1. Rh5Ho8C12 (space group C2/m): ML-r2SCAN interband part of Im ε(ω) at a photon energy of 3 eV 10
2. SnAl2Zn2As4Se (space group I-4m2), T/K = 300: ML-r2SCAN upper cut-off frequency enclosing 50% of the integrated spectral thermal conductivity κ(ω) 46 cm⁻¹
3. Cd2Au4ZrY (space group P4/mmm): ML-r2SCAN worst-axis ρ0λ 13 ×10⁻¹⁶ Ω m²
4. InAu3Sr4 (space group Pmm2): ML-r2SCAN worst-axis ρ0λ 42 ×10⁻¹⁶ Ω m²
5. SnLi2Te3O12 (space group R-3m): ML-r2SCAN gap to the next-higher conduction band 3.6 eV
6. Fe3Sn2ScY2 (space group Amm2): ML-r2SCAN longitudinal sound velocity vL 4.7 km s⁻¹
7. Cr9Sr6O2S22 (space group R-3): ML-r2SCAN vibrational free energy at 298 K -6 meV/atom
8. AlP0.0625Sb0.9375/Al0.0625Ga0.9375As0.4375Sb0.5625 on GaSb(001): ML-HSE06 + spin-orbit coupling estimated energy gap of Al0.0625Ga0.9375As0.4375Sb0.5625 0.38 eV
9. PdAg2Sc3 (space group P3m1): ML-r2SCAN interband part of Im ε(ω) at a photon energy of 1.25 eV 12
10. Ga4C2OS (space group I-4): ML-r2SCAN universal anisotropy index (5G_V/GR + KV/KR − 6) 0.6
11. Ta5Si3C Nowotny phase: ML-r2SCAN (remark: probably metallic, and in good metals electrons carry most of the heat) κ_min 1.2 W/(m K)
12. N14H13PS (space group P21): ML-r²SCAN+rVV10 band-gap shift per unit pressure -24 meV/GPa
13. PtTiMg2O6 (space group P-3m1): ML-r²SCAN+U m* of holes parallel to the (001) plane 2.6 mₑ
14. SrO2 (space group C2/c), substitutional gallium on the oxygen site (Ga_{O}): ML-HSE06 (remark: further charges may be stable) trap depth Ec − Et (0/−1) 2.1 eV
15. Ni4GaZnMn2Hf4 (space group P-42m): ML-r2SCAN (remark: probably metallic, and in good metals electrons carry most of the heat) κ_min 0.9 W/(m K)
16. AgV7Y21BO44 (space group P63/mmc), substitutional nitrogen on the oxygen site (N_{O}): ML-HSE06 (remark: further charges may be stable) trap depth Ec − Et (0/−1) 1.8 eV
17. ZrUPa (space group P-6m2): ML-r2SCAN max. atomic moment 1.2 μB
18. AgB3As2Se2(001) slab (space group P-4m2): ML-r²SCAN+rVV10 estimated surface bandgap Eg 1.0 eV
19. K2Rb4Hg3Se2S4 (space group P-4): ML-r²SCAN+rVV10 Poisson's ratio 0.30
20. Hg5Zn5As3I8Br3 (space group P21): ML-r²SCAN+rVV10 bulk modulus of elasticity 21 GPa
21. tetragonal FeNi(001)/cubic C(100), fit 4: ML-r²SCAN+rVV10 with HSE06 band edges (remark: this method failed a lab check) EF − Ev at the interface 1.1 eV
22. Ag9Rb3K2Cs4As6 (space group Pnnm): ML-r²SCAN+rVV10 and r²SCAN maximum polar-mode LO frequency ωLO 242 cm⁻¹
23. C7F16N6O3 (space group P-1): ML-r²SCAN+rVV10 gap to the next-higher conduction band 0.0 eV
24. Ba2Sb3Ge2 (space group C2/m): ML-r2SCAN DOS at the Fermi level (SOC included) 0.28 per eV per atom